Estimates, from a fitted model

For each compound: ML-estimated highest phonon frequency [cm-1]; ML-estimated coefficient of thermal conductivity [W m⁻¹ K⁻¹]
Te₀.₂Se₀.₈ is 228 1.23
Ba₂ZnTeO₆ is 717 3.11
SnN₄O₇ [Pmn2₁, no. 31] is 1655 1.97
Ce₃Si₂Te₆ is 358 0.90
Al₄Y₂O₉ is 875 11.2
CdBi₂Se₄ is 176 0.78
LiH4Ga [Cmcm] is 1929 3.29
Cs₀.₂Na₀.₈C [I4₁/acd, no. 142] is 1970 2.31